Ir₅Sc₄Zr [P4/mmm] by ML-DFT (r2SCAN) → plasma frequency 4.6 eV
Ba4InPdRh [Cm] by ML-DFT (r2SCAN) → plasma frequency 1.8 eV
InTi₂P [R3m] by ML-DFT (r2SCAN) → plasma frequency 2.8 eV
HfCr6Mo2 [C2/m] by ML-DFT (r2SCAN) → plasma frequency 2.6 eV
Sc₃Zr₂TeSe₃ [Cmmm] by ML-DFT (r2SCAN) → plasma frequency 3.3 eV
Nb5B3 [Cmmm] by ML-DFT (r2SCAN) → plasma frequency 4.0 eV
YAu [Cmcm] by ML-DFT (r2SCAN) → plasma frequency 4.0 eV
PdAg₂Ca₃ [P4/mmm] by ML-DFT (r2SCAN) → plasma frequency 5.7 eV
AcSn₅Se₆ [C2/m] by ML-r²SCAN+rVV10 → plasma frequency 2.5 eV
Pt₆Pd₅Al₄Mn₁₅Mg₁₅ [Pmmn] by ML-DFT (r2SCAN) → plasma frequency 2.6 eV
Y2Pt9Sn [P4/mmm] by ML-DFT (r2SCAN) → plasma frequency 3.3 eV
SnNiCo₇Zn₁₅ [P1] by ML-DFT (r2SCAN) → plasma frequency 2.8 eV
GaMnZr [Amm2] by ML-DFT (r2SCAN) → plasma frequency 1.7 eV
GaPd₂Ca₅ [I4/mcm] by ML-DFT (r2SCAN) → plasma frequency 2.4 eV
Rh2PdZn9 [P4/mmm] by ML-DFT (r2SCAN) → plasma frequency 5.9 eV
In₂Sr₂Ba [P4/mbm] by ML-DFT (r2SCAN) → plasma frequency 2.4 eV
ScSbIn₅ [P4/mmm] by ML-DFT (r2SCAN) → plasma frequency 5.7 eV
MgTi2SiAu [R-3m] by ML-DFT (r2SCAN) → plasma frequency 2.8 eV
Hf₃PdZr₄ [P4/mmm] by ML-DFT (r2SCAN) → plasma frequency 4.0 eV
Pt₈Ni₂Fe [C2/m] by ML-DFT (r2SCAN) → plasma frequency 3.9 eV
CuHf₂N [Cmcm] by ML-DFT (r2SCAN) → plasma frequency 3.6 eV
Eu7Sc3Ga7SnRh7 [Pnma] by ML-DFT (r2SCAN) → plasma frequency 1.6 eV
NbHf₅N₆ [C2/m] by ML-DFT (r2SCAN) → plasma energy in r2SCAN 6.3 eV
GaMn₂Ti₃ [P4/mmm] by ML-DFT (r2SCAN) → plasma frequency 3.0 eV